Surrogate-model predictions

We ran surrogate r2SCAN on the Mn interstitial carrying total charge +2 in 4H-SiC and found that its migration enthalpy is 2.78 eV.